Ba<sub>2</sub>MgAl<sub>2</sub>SnAs<sub>8</sub> [P1], temperature: 300 | ML-r2SCAN+rVV10 | lattice contribution to the thermal conductivity at 300 K (directional average, single isotope per element, r2SCAN + BTE): 1.62 W/(m K)